Approximate values from a learned model for possibly hypothetical materials (not first-principles results).

KCd2AlO4 (Pmmn, No. 59)
functional: ML-r2SCAN+U
phonon free energy F_ph(1000 K): -282 meV/atom

BaHfGe2O7 (C2)
functional: ML-r2SCAN
electron Fröhlich parameter α_e: 2.26

Mg2CuAg5 (Pbam, No. 55)
functional: ML-r2SCAN
product of electrical resistivity ρ and carrier mean free path λ: 9.3 ×10⁻¹⁶ Ω m²

Sr2La2ZnW2O12 (R-3, No. 148)
functional: ML-r2SCAN shifted to the HSE06 gap
real refractive index (589 nm): 2.19

LiGeSeS (C2/m, No. 12)
functional: ML-r2SCAN
elastic constant C13: 14 GPa

Y3ZnGa2Ni2PtAu3 (P4/mmm, No. 123)
functional: ML-r2SCAN+rVV10
universal anisotropy: 1.45

Na2TlAcF8 (Pmmm)
functional: ML-r2SCAN
predicted minimum vertical band gap in the presence of SOC: 3.60 eV

KBa2SiS2F3 (P-4, No. 81)
functional: ML-HSE06
predicted min. direct gap: 3.19 eV